Estimated by a model fitted to DFT

## AsGa, Cl–P complex (Cl_i–P_As)
ML-predicted HSE06 results
remark: shallow levels aren't counted
(1+/1-) level relative to the valence band maximum: 0.8 eV

## low quartz (O2Si), P–C complex (P_O–C_O)
estimated HSE06 results
remark: shallow levels aren't counted
(2+/1+) level relative to the valence band maximum: 1.42 eV